| Crystal | Symmetry | Case | Method | Remark | Ionization energy [eV] |
|---|---|---|---|---|---|
| InHSO4 | P2_1/c | (010) surface, from the bulk band edges | ML-r2SCAN+rVV10 | - | 7.56 |
| Ba2FeCrO5 | Imma | (011) surface, from the bulk band edges | ML-r2SCAN | - | 3.00 |
| Ga2SeTe2 | I4_1md | (110) surface, from the bulk band edges | ML-HSE06 | - | 5.65 |
| NiO2 | P4/ncc | (001) surface, from the bulk band edges | ML-HSE06 | - | 8.86 |
| ordered In0.75Ga0.25N | P-43m | (210) surface, from the bulk band edges | ML-r2SCAN+rVV10 | - | 5.28 |
| Sm6Ga5Fe5O24 | Ia-3d | (310) surface, from the bulk band edges | ML-r2SCAN+U | 4f levels left out | 6.25 |
| PN2H | P212121 | (010) surface, from the bulk band edges | ML-HSE06 | - | 8.23 |
| Th(Pb2O4)2·2H2O | C2/c | (011) surface, from the bulk band edges | ML-HSE06 | - | 6.00 |
| MgCdZnAs2 | P42/nmc | (210) surface, from the bulk band edges | ML-r2SCAN+rVV10 | - | 4.45 |
| K2PbBe2F8 | R-3m | (11-20) surface, from the bulk band edges | ML-HSE06 | - | 8.65 |
| Al3O3(BO3) | P6_3/m | (10-10) surface, from the bulk band edges | ML-HSE06 | - | 9.53 |
| Na12SbAs3C8O24 | Pbcn | (110) surface, from the bulk band edges | ML-r2SCAN+U | - | 5.55 |
| RbFeF3 | Cmmm | (010) surface, from the bulk band edges | ML-r2SCAN+U | - | 4.07 |
| o-HfO2 | Pca2_1 | (100) surface, from the bulk band edges | ML-HSE06 | - | 8.71 |
| CdInAsS | R3m | (11-20) surface, from the bulk band edges | ML-HSE06 | - | 5.47 |
| Sr2OsH6 | Fm-3m | (331) surface, from the bulk band edges | ML-r2SCAN | - | 4.06 |